formula & symmetry & case & method & result \\
\hline
Nb2Mo2O11 & P-1 & - & ML-HSEsol & static dielectric constant κ 34.6 \\
Sr5La3Y5Pd3 & P63mc & Sr migration by the vacancy mechanism, path: the easiest & ML-r²SCAN+rVV10 on a learned potential's paths & migration barrier E$_{m}$ 0.59 eV \\